Rough figures, taken from calculations and perturbed at random.

The predicted upper bound on the migration barrier (within the (2 0 1) plane) for the fluorine–vacancy pair moving on the oxygen sublattice in Al$_2$O$_3$ (C2/m, θ-phase, q = +1) (remark: At the highest saddle the closed shell isn't the lowest electronic state), using approximate r2SCAN meta-GGA, is 4.97 eV.
The approximate r2SCAN meta-GGA prediction for the upper bound on the migration barrier (in all three dimensions) of diffusion of interstitial gold in BeO (P6$_3$mc, wurtzite, q = +1) is about 1.8 eV.
The approximate r2SCAN meta-GGA number for the upper bound on the migration barrier (in all three dimensions) of diffusion of interstitial beryllium in GeO$_2$ (P4$_2$/mnm, rutile, q = +2) is 2.7 eV.
The approximate r2SCAN meta-GGA data give the upper bound on the migration barrier (in all three dimensions) for diffusion of interstitial nickel in WSe$_2$ (P6$_3$/mmc, bulk 2H, q = 0) as about 2.79 eV.
For diffusion of interstitial cobalt in Al$_2$O$_3$ (R$\bar{3}$c, corundum, q = +3) (remark: At the highest saddle the closed shell isn't the lowest electronic state; If the spin changes on the way, to 4 unpaired electrons, the barrier in r2SCAN in the smaller cell could be as low as 4.15 eV; If the spin changes on the way, to 2 unpaired electrons, the barrier in r2SCAN could be as low as 3.87 eV; If the spin changes on the way, to 2 unpaired electrons, the barrier in HSE06 could be as low as 3.60 eV), we find the approximate r2SCAN meta-GGA upper bound on the migration barrier (in all three dimensions) to be about 5.17 eV.
Question: For diffusion of interstitial germanium in SnO (P4/nmm, tetragonal, q = 0), what is the upper bound on the migration barrier (in all three dimensions) in approximate r2SCAN meta-GGA? Answer: 1.83 eV.
In the case of diffusion of interstitial gallium in SiC (P6$_3$mc, 4H, q = +3), the upper bound on the migration barrier (in all three dimensions) from approximate r2SCAN meta-GGA is about 3.0 eV.
The approximate r2SCAN meta-GGA result for the upper bound on the migration barrier (in all three dimensions) of Cl migration by the interstitial mechanism in ZrO2 (P21/c, monoclinic, charge -1) (remark: The r2SCAN search in 240 sites also met a path whose top is at only about 1.1 eV) is 3.16 eV.
The upper bound on the migration barrier (in all three dimensions) obtained with approximate r2SCAN meta-GGA for the beryllium–vacancy pair moving on the gallium sublattice in GaN (P6$_3$mc, wurtzite, q = -4) (remark: The guest and the vacancy have formal charges of one sign, so they may repel, and be kept together only by the definition) is about 2.8 eV.
For the upper bound on the migration barrier (in all three dimensions) for Ti migration by the vacancy mechanism in GaN (P63mc, wurtzite, on Ga's site, paired with a vacancy of Ga, charge -2), the approximate r2SCAN meta-GGA value is 2.3 eV.
Density functional theory with approximate r2SCAN meta-GGA puts the upper bound on the migration barrier (in all three dimensions) for Hf migration by the interstitial mechanism in ZrO2 (P21/c, monoclinic, charge +2) at 2.95 eV.
Using approximate r2SCAN meta-GGA, we find that the upper bound on the migration barrier (in all three dimensions) for Co migration by the interstitial mechanism in HfZrO4 (Pc, ordered ferroelectric, charge 0, unpaired electrons: 1) is 3.08 eV.
Next is diffusion of interstitial bromine in ordered Hf$_{0.5}$Zr$_{0.5}$O$_2$ (Pc, ordered ferroelectric, q = +1), where approximate r2SCAN meta-GGA puts the upper bound on the migration barrier (in all three dimensions) at about 3.20 eV.
With exchange and correlation described by approximate r2SCAN meta-GGA, the upper bound on the migration barrier (in all three dimensions) for the germanium–vacancy pair moving on the aluminum sublattice in Al$_2$O$_3$ (C2/m, θ-phase, q = -2) is 3.45 eV.
At the approximate r2SCAN meta-GGA level, the upper bound on the migration barrier (within the (2 0 -1) plane) for diffusion of interstitial nickel in Al$_2$O$_3$ (C2/m, θ-phase, q = +2, unpaired electrons: 2) is 1.1 eV.
The approximate r2SCAN meta-GGA result for the upper bound on the migration barrier (in all three dimensions) of diffusion of interstitial palladium in Ga$_2$O$_3$ (C2/m, β-phase, q = +2) is 1.8 eV.
Within approximate r2SCAN meta-GGA, the upper bound on the migration barrier (in all three dimensions) for Ag migration by the interstitial mechanism in SiO2 (P3221, α-quartz, charge +1) comes to about 1.24 eV.
Estimated upper bound on the migration barrier (within the (2 0 -1) plane) for diffusion of interstitial indium in Al$_2$O$_3$ (C2/m, θ-phase, q = +3) (remark: The r2SCAN search in the smaller supercell gave a path whose top lies 0.5 eV above this path's highest saddle in that same cell; In r2SCAN a form with the displaced host atom further from the guest, or the host further rearranged, lies up to 0.5 eV below the lowest compact form; The r2SCAN search in 100 sites also met a path whose top is at only about 0.8 eV) (approximate r2SCAN meta-GGA): about 2.1 eV.
